Machine-learning estimates, not calculations

Calculations on P63/mmc Lu(10-10) on P4/n SrBr2(110) with ML-predicted r²SCAN+rVV10 (remark: this method failed a lab check: work of separation) yield a work of separation per unit area of 0.82 J m-2.
Calculations on Pm-3m Ti3AlC(100) on I41md NbP(101) with ML-predicted r²SCAN+rVV10 yield a work of separation per unit area of 3.43 J m-2.